Machine-learning estimates, not calculations

[surrogate HSE06] orthorhombic Si2N2O, nearest-neighbor pair of a hydrogen interstitial and a gallium atom occupying a silicon site: complex binding energy, Ga_Si(-1) + H_i(+1) → Ga_Si–H_i(0) = 1.3 eV
[estimated HSE06] zircon-type HfSiO4, single Cl interstitial as a nearest neighbour of a single La atom replacing Hf: binding energy of the pair in charge state +1 = 1.34 eV
[ML-predicted HSE06] wurtzite AlN (space group P63mc), single P atom replacing N immediately neighbouring substitutional Sc on the Al site: binding energy (positive if they attract) (Fermi level at the conduction band's bottom) = -0.1 eV
[ML-predicted HSE06] α-Al2O3, 1NN complex of the Mg-on-Al substitution with Mg on the Al sublattice: binding energy with the Fermi level at mid-gap = -0.51 eV
[ML-estimated HSE06] 2H-WSe2, complex of P on the Se site and a Na atom at an interstitial site: binding energy of the neutral pair = 1.83 eV
[estimated HSE06] quartz-type GeO2, nearest-neighbour configuration of substitutional Y on the Ge site and Ti on the Ge sublattice: binding energy (positive if they attract) (Fermi level at the host's own trapped hole's level) = 0.32 eV
[ML-HSE06] 4H-SiC (space group P63mc), Al on Si's site next to Ta on Si's site: neutral-state association energy = 2.74 eV
[ML-HSE06] zinc-blende ZnTe, La at a site normally held by Zn and an interstitial C atom side by side: stabilization energy of the pair in La_Zn(+1) + C_i(-2) → La_Zn–C_i(-1) = 1.1 eV
[surrogate HSE06] m-ZrO2, Sn-on-Zr substitution next to Be at a site normally held by Zr: fixed-charge binding energy (q = -4) = -0.11 eV
[ML-HSE06] A-La2O3, In_La substitutional defect as a nearest neighbour of Si at a site normally held by O: association energy for In_La(0) + Si_O(+4) → In_La–Si_O(+4) = 1.51 eV
[ML-predicted HSE06] α-quartz SiO2, K atom at an interstitial site beside interstitial K: binding energy of the complex formed via K_i(+1) + K_i(+1) → K_i–K_i(+2) = -0.95 eV
[ML-HSE06] rock-salt MgO, extra, interstitial Mn atom next to a Na_i interstitial: binding energy for Mn_i(0) + Na_i(+1) → Mn_i–Na_i(+1) = 0.17 eV